Values estimated by a neural network for known or invented materials (not simulated directly).

a-Dy₀.₇Hf₀.₃O₁.₆₅ gate dielectric on GaN by ML-r²SCAN with hybrid band edges (remark: a learned potential made the glass; this method failed a lab check; 4f levels left out) → ΔE_c (Dy₀.₇Hf₀.₃O₁.₆₅ relative to GaN) 1.53 eV
SmAg3Te3 in R-3 by ML-r²SCAN+rVV10 → effective mass of electrons 0.36 m_0
Ag₄HgGe₂S₇ in Cc by ML-r2SCAN meta-GGA → estimated E_gap 0.98 eV
CaGeS₃ in P2₁/c by ML-r2SCAN meta-GGA → effective mass of electrons 1.17 m_0